Estimates for ideal, clean interfaces

ML-estimated r2SCAN+rVV10 run on Zr(10-11) (P63/mmc)/ZrRh3(110) (Pm-3m) junction finished: work of separation per unit area = 5.33 J m⁻²